Machine-learning estimates, not calculations

With estimated DFT-HSE06, we obtain for As on Hf's site next to interstitial Na in monoclinic HfO2 (space group P21/c) a pairing energy (Fermi level at the host's own trapped hole's level, positive = bound) of 0.25 eV.